Surrogate-model predictions

crystal & space group & case & functional & result \\
\hline
wurtzite aluminium nitride & P6$_{3}$mc & $\mathrm{Ge_{Al}}$–$\mathrm{K_{Al}}$ complex & ML-estimated HSE & binding energy E$_{b}$ for ($\mathrm{Ge_{Al}}$-$\mathrm{K_{Al}}$) (q = 0) from $\mathrm{Ge_{Al}}$ (q = +1) + $\mathrm{K_{Al}}$ (q = -1) (positive = bound) 0.82 eV \\
hafnon (hafnium(IV) silicate) & - & $\mathrm{P_{Si}}$–$\mathrm{Fe_{i}}$ complex & surrogate HSE & binding energy E$_{b}$ for ($\mathrm{P_{Si}}$-$\mathrm{Fe_{i}}$) (q = -1) from $\mathrm{P_{Si}}$ (q = -1) + $\mathrm{Fe_{i}}$ (q = 0) (positive = bound) 1.17 eV \\